# Approximate values from a learned model

Calculations on PdTaO4 in P2/c with ML-r2SCAN+U yield a hole eff. mass of 1.88 m_e.